Task: estimate the ML model of a learned potential result for amorphous Ge15Si7Ga2Se76.
Answer: mass density ρm 3.8 g/cc

Q: What does an ML model of a learned potential give for amorphous germanium scandium oxide (Ge0.71Sc0.29O1.855)?
A: The mass density ρm is 3.6 g/cc.

Q: What does an ML model of a learned potential give for amorphous Te-Ge-S (33 at.% Ge and 23 at.% S, balance Te)?
A: The mass density ρm is 4.5 g/cc.

Q: What does an ML model of a learned potential give for amorphous Ge-S-Ga-Si (24 at.% S, 20 at.% Ga and 6 at.% Si, balance Ge)?
A: The mass density ρm is 4.2 g/cc.

Task: estimate the ML model of a learned potential result for amorphous (Al0.81Y0.19)2O3.
Answer: mass density ρm 3.4 g/cc

Task: estimate the ML model of a learned potential result for amorphous silicon aluminum lanthanum oxide (Si0.47Al0.38La0.15O1.735).
Answer: mass density ρm 3.1 g/cc

Q: What does an ML model of a learned potential give for amorphous Mg62Se38 oxynitride with 18% N?
A: The mass density ρm is 3.6 g/cc.

Task: estimate the ML model of a learned potential result for amorphous Se-As-Sb (11 at.% As and 10 at.% Sb, balance Se).
Answer: mass density ρm 4.5 g/cc

Q: What does an ML model of a learned potential give for amorphous Ge29Sb5Si50Se16?
A: The mass density ρm is 4.1 g/cc.

Q: What does an ML model of a learned potential give for amorphous Te-As-Ge (35 at.% As and 27 at.% Ge, balance Te)?
A: The mass density ρm is 5.1 g/cc.

Task: estimate the ML model of a learned potential result for amorphous lanthanum aluminum silicon oxide (La0.56Al0.33Si0.11O1.555).
Answer: mass density ρm 4.9 g/cc

Q: What does an ML model of a learned potential give for amorphous Si21.8Al17.1O44.6N16.5?
A: The mass density ρm is 2.7 g/cc.

Q: What does an ML model of a learned potential give for amorphous Al75Y15As10 oxide?
A: The mass density ρm is 3.5 g/cc.

Task: estimate the ML model of a learned potential result for amorphous Sn35.5O51.6N12.9.
Answer: mass density ρm 5.1 g/cc

Task: estimate the ML model of a learned potential result for amorphous S87La13 oxide.
Answer: mass density ρm 3.2 g/cc

Q: What does an ML model of a learned potential give for Ga-Si-Sb glass (17 at.% Si and 7 at.% Sb, balance Ga)?
A: The mass density ρm is 4.7 g/cc.

Task: estimate the ML model of a learned potential result for amorphous As51Al12Te37.
Answer: mass density ρm 5.0 g/cc

Q: What does an ML model of a learned potential give for amorphous Sb8Si5Se81S6?
A: The mass density ρm is 4.1 g/cc.

Q: What does an ML model of a learned potential give for amorphous Ge-S-Ga (39 at.% S and 14 at.% Ga, balance Ge)?
A: The mass density ρm is 3.9 g/cc.

Q: What does an ML model of a learned potential give for amorphous Se-Si-As (19 at.% Si and 8 at.% As, balance Se)?
A: The mass density ρm is 3.5 g/cc.

Q: What does an ML model of a learned potential give for amorphous As39Ga17Si12Te32?
A: The mass density ρm is 4.8 g/cc.

Task: estimate the ML model of a learned potential result for amorphous Sc53Si36Ta11 oxide.
Answer: mass density ρm 3.8 g/cc

Q: What does an ML model of a learned potential give for amorphous Te-Sb (38 at.% Sb, balance Te)?
A: The mass density ρm is 6.1 g/cc.

Task: estimate the ML model of a learned potential result for amorphous Mg47Sr43Sb10 oxide.
Answer: mass density ρm 3.9 g/cc